Estimates from a network trained on simulations for possibly hypothetical materials

ML-r2SCAN+rVV10 shifted to the HSE06 gap run on Na2SeO3 (space group P-3) finished: E_onset (direct absorption, α = 1/μm) = 5.85 eV